{"compound": "SrTaCu2As3", "space_group": "Cc", "method": "ML-r²SCAN shifted to the HSE06 gap", "n (E ∥ c, λ = 589 nm)": 4.1}
{"compound": "K3Ru2Cl9", "space_group": "P63/mmc", "method": "ML-r²SCAN+rVV10 shifted to the HSE06 gap", "n (E ∥ c, λ = 589 nm)": 2.1}
{"compound": "SrGa2TiS6", "space_group": "C2/c", "method": "ML-r²SCAN shifted to the HSE06 gap", "n (E ∥ c, λ = 589 nm)": 3.1}
{"compound": "K10O3I4", "space_group": "I4/mmm", "method": "ML-r²SCAN shifted to the HSE06 gap", "n (E ∥ c, λ = 589 nm)": 1.8}
{"compound": "Ra2BiNbSe6", "space_group": "I4/mmm", "method": "ML-r²SCAN+U shifted to the HSE06 gap", "n (E ∥ c, λ = 589 nm)": 3.5}
{"compound": "Tl2BiNaI6", "space_group": "R3", "method": "ML-r²SCAN shifted to the HSE06 gap + SOC", "n (E ∥ c, λ = 589 nm)": 2.8}
{"compound": "CaLaO2Br", "space_group": "Cmcm", "method": "ML-r²SCAN shifted to the HSE06 gap", "n (E ∥ c, λ = 589 nm)": 1.9}
{"compound": "LaYO2I2", "space_group": "P4mm", "method": "ML-r²SCAN+U shifted to the HSE06 gap", "n (E ∥ c, λ = 589 nm)": 2.1}